A fitted model's guesses for possibly hypothetical materials (not simulated directly):

| Compound | Functional | Remark | Electron barrier [eV] |
|---|---|---|---|
| cubic RuAl(100)/tetragonal Y2Ge2O7(001) contact | ML-r2SCAN+rVV10 with HSE06 band edges | this method failed a lab check | 1.52 |